Machine-learning estimates for real and hypothetical materials

Y3Rh3Ga8 (100) [Immm]
functional: ML-r²SCAN
workfunction: 4.17 eV

ScVPdSn [F-43m]
functional: ML-HSE
predicted electronic band gap: 0.07 eV

CaYAsTe [R3m]
functional: ML-r2SCAN+rVV10
predicted electronic band gap: 0.67 eV

Tl2Pb4Cd3Ge4S16 [I-42d], temperature: 300
functional: ML-r²SCAN
directionally averaged lattice thermal conductivity κ_l at 300 K for a monoisotopic composition (Peierls–Boltzmann equation, r2SCAN): 0.322 W/(m·K)

LaPuIr2Rh [R-3m]
functional: ML-r²SCAN
predicted electronic band gap: 0.00 eV

BaYGaO4 (100) [Cmc21]
functional: ML-r²SCAN
surface formation energy: 0.99 J/m2

P21/m TiS3 (001)/F-43m InP (100) interface, fit 2
functional: ML-r2SCAN+rVV10 with HSE06 band edges
ΔE_v (TiS3 relative to InP): -0.50 eV

MnB [Cmcm]
functional: ML-GGA-PBEsol
shear modulus of elasticity: 199 GPa

NiCo10 [P-1], Ni/Co site exchange, charge: 0
functional: ML-r2SCAN+rVV10
swap energy ΔE_swap for two nearby atoms: -0.09 eV

Pbam Pb3O4 (110) deposited on Fm-3m PbF2 (111)
functional: ML-r2SCAN+rVV10
remark: this method failed a lab check
ideal work of separation (W_sep): 0.40 J/m2

LiThIr4 (20-21) [P63mc]
functional: ML-r²SCAN
surface formation energy: 2.03 J/m2

SrEr2O4 [Pnma]
functional: ML-DD-r2SCANH with spin-orbit coupling
remark: 4f levels left out
predicted electronic band gap: 6.54 eV

film of Sc3Pt on a-Al2O3
functional: ML-r²SCAN
remark: a learned potential made the glass; this method failed a lab check
gate electrode EWF: 3.44 eV

CdBeSe2 [Cm]
functional: ML-r2SCAN and r2SCAN+rVV10
low-frequency dielectric constant: 9.1

R-3c Zr3O (10-11) deposited on R-3m Bi2Se3 (0001)
functional: ML-r2SCAN+rVV10
remark: this method failed a lab check
ideal work of separation (W_sep): 2.79 J/m2

non-crystalline Ta2O5–TiO2 (51.5 mol% Ta2O5, 48.5 mol% TiO2)
functional: ML-r2SCAN+rVV10
remark: a learned potential made the glass
tensile modulus: 97 GPa

amorphous SiO2/HfO2 with a mixed-oxide dipole layer (75% V, 25% Eu)
functional: ML-r²SCAN
remark: a learned potential made the glass; this method failed a lab check; the HfO2 is largely crystalline
shift in threshold voltage: -0.255 V

P63mc ZnO (11-20)/Fm-3m LiCl (100) interface
functional: ML-r2SCAN+rVV10 with HSE06 band edges
ΔE_v (ZnO relative to LiCl): 0.87 eV

KxAg1−xNbO3 (x = 0.5)/LaxY1−xLuO3 (x = 0.5) heterojunction (substrate: SrTiO3(001))
functional: an ML model of a dielectric-dependent hybrid + SOC
remark: this method failed a lab check
ΔE_c (La0.5Y0.5LuO3 relative to K0.5Ag0.5NbO3): 3.95 eV

non-crystalline Bi2O3–GeO2–TeO2 (31.6 mol% Bi2O3, 36.8 mol% GeO2, 31.6 mol% TeO2)
functional: ML-r2SCAN+rVV10
remark: a learned potential made the glass
energy of formation: -1.43 eV/atom

YNi in contact with O-terminated diamond (111)
functional: ML-r2SCAN with HSE06 band edges
remark: this method failed a lab check
Φ_Bn: 4.22 eV

Rb2BaZrBr8 [P2/m]
functional: ML-HSE
predicted electronic band gap: 3.45 eV

amorphous Si45K41P10Sr4 oxide
functional: ML-r2SCAN+rVV10
remark: a learned potential made the glass
mass per unit volume: 2.49 g/cm3

Mg3BeS4 (110) [P-43m], from the bulk band edges
functional: ML-r²SCAN
ionization potential: 6.66 eV